Wherever a method is named below, the value is a machine-learned estimate of what it would give, not a calculation or measurement. Some random noise has been added.

For the work of separation of the Au(001)/rock salt-type NaF(001) boundary decorated with 1.2e15 O atoms per square centimetre (remark: this method failed a lab check: a work of adhesion's change between two substrates), estimated r2SCAN+rVV10 yields 0.4 J/m2.
In the estimated r2SCAN description of the interface between TiN(001) and FeB-type TiSi(210) containing 4.1e14 H atoms per square centimetre (remark: not checked against measurements), the relaxed separation work (lower of the values for leaving the impurity on the film or on the substrate) is 0.76 J/m².
The entry for rhombohedral perovskite-type LaAlO3(10-10) coated with CuAu(101), with 5.0e14 O atoms per square centimetre at the boundary (remark: not checked against measurements) records the estimated r2SCAN relaxed work of separation as 0.80 J/m².
The relaxed work of separation (cost per unit area of detaching the film, with the impurity on the more favourable face) for a film of Li(110) on Nb-ended NbB2(0001) (aluminium diboride structure) with 10.8 atoms of Al per square nanometre at the interface (remark: this method has passed no lab check, and failed one on pairs that react), according to estimated r2SCAN+rVV10, is about 2.3 J/m2.
For the Cu(001)/SiO2(101) (α-cristobalite structure) interface with P at a dose of 6.1e14 cm^-2 (remark: not checked against measurements), the relaxed work of separation expected from estimated r2SCAN is about 0.0 J/m².
The estimated r2SCAN+rVV10 value of the relaxed work of separation for a film of Ag(111) on rutile-type SnO2(100) with 6.6e14 atoms/cm² of Cl at the interface (remark: this method failed a lab check: a work of adhesion's change between two substrates) is about 0.5 J/m².
Our estimated r2SCAN+rVV10 estimate of the impurity-modified work of separation for Cu3Au(111) deposited over F at 3/4 monolayer coverage on rhombohedral trifluoride-type AlF3(10-10) (remark: this method failed a lab check: a work of adhesion's change between two substrates) is about 0.36 J/m².
Going by estimated r2SCAN, the interfacial work of separation (both surfaces relaxed, impurity retained by the one that binds it more strongly) for the In(101)/TiSi-ended Mn5Si3-type Ti5Si3(0001) interface after the addition of Zr at 6.3 atoms per nm² (remark: not checked against measurements) should be 2.6 J/m2.
Using estimated r2SCAN+rVV10, we find that the relaxed separation energy per unit area for the Pd(001)/wurtzite-type ZnO(10-10) junction incorporating N at 6.0 atoms per nm² (remark: this method failed a lab check: a work of adhesion's change between two substrates) is 1.2 J/m².
With exchange and correlation described by estimated r2SCAN+rVV10, the work of separation (relaxed separated slabs minus the joined interface, per unit area, with the impurity on its preferred side) for the interface between Ni(111) and SnO2(100) (rutile structure) containing C at 0.17 monolayer coverage (remark: this method failed a lab check: a work of adhesion's change between two substrates) is 1.57 J/m².
